README: all listed values are machine-learned estimates of what the stated method would give and should not be cited as calculations or measurements. Some random noise has been added.

Property: defect-pair binding energy; system: a complex of W at an interstitial site and Al substituting for C at nearest-neighbour separation in diamond (remark: all defects neutral); ML-HSE06 value: 5.9 eV.
The ML-HSE06 value of the binding energy for BN (F-43m) containing the Cu-on-B substitution and one Pd atom in place of a host B atom as nearest neighbours (remark: all defects neutral) is about 0.6 eV.
Using ML-HSE06, we find that the neutral-pair binding energy (positive when the pair is more stable than its separate neutral parts) for the Cu interstitial captured by a vacancy on the W sublattice in WS2 (P63/mmc) is 1.85 eV.
ML-HSE06 predicts the binding energy (energy released when two neutral defects form a neutral pair) for WSe2 (P63/mmc) in which the V_Se defect has captured the Cu_i defect to be 2.0 eV.
The ML-HSE06 binding energy (neutral pair relative to its separate neutral parts, positive if bound) for InGaAs2 with the Au_Ga substitutional defect sitting right next to Ti at an interstitial site is 1.8 eV.
With exchange and correlation described by ML-HSE06, the pair stabilization energy (energy saved by combining two neutral defects into a neutral complex) for the first-neighbour pair formed by the S-on-Te substitution and Ba occupying one Cd site in CdTe is 1.0 eV.
The pair binding energy obtained with ML-HSE06 for the nearest-neighbour configuration of Ba on the Sr sublattice and the V_Ti defect in SrTiO3 (I4/mcm) (remark: all defects neutral) is 0.44 eV.
In the ML-HSE06 description of litharge-type SnO containing Ti occupying one Sn site and interstitial C as nearest neighbours (remark: all defects neutral), the binding energy is about 1.7 eV.
Note on interstitial F in the first coordination shell of one Mo atom in an interstitial position in zinc-blende GaAs: pair binding energy (energy of the isolated neutral defects minus that of the neutral pair) with ML-HSE06 is 1.84 eV.
The short answer is that the ML-HSE06 defect-defect binding energy for Ni at an interstitial site and the Re_Sc substitutional defect side by side in bixbyite Sc2O3 (remark: all defects neutral) is 1.6 eV.
Checked the ML-HSE06 binding energy (energy released when two neutral defects form a neutral pair) for one P atom in place of a host O atom paired with the W_i defect at nearest-neighbour distance in monoclinic ZrO2 and got about 3.6 eV.
ML-HSE06 predicts the pair binding energy (energy of the isolated neutral defects minus that of the neutral pair) for a complex of Re occupying one Zr site and substitutional Cu on the Zr site at nearest-neighbour separation in zircon, ZrSiO4 to be about 2.75 eV.
Property: defect binding energy (pair and separate parts all uncharged, positive means bound); system: the 1NN complex of N substituting for O with P occupying one Y site in bixbyite Y2O3; ML-HSE06 value: 4.5 eV.
Result for monolayer WSe2 containing an adsorbed Ni atom and the N adatom as nearest neighbours (remark: all defects neutral), ML-HSE06 level, pairwise binding energy: 2.7 eV.
